| formula | symmetry | case | method | vacuum work function [eV] |
|---|---|---|---|---|
| Au₂Na₃Si₅(1 1 0) slab | #123 | - | ML-r²SCAN | 3.21 |
| Pd8Si2As | C2/m | (011) surface | ML-r²SCAN | 4.64 |
| Al₇Cu₂Co(1 1 2) slab | #139 | - | ML-r²SCAN | 4.29 |
| RhPd3Si2 | Pmc21 | (230) surface | ML-r²SCAN | 4.79 |